Formula	Space group	Method	C$_{11}$ [GPa]
BeSnSb$_{2}$	I$\bar{4}$2d	ML-r²SCAN+rVV10	88
MgCo9Al2	P4/mmm	ML-DFT (r2SCAN)	216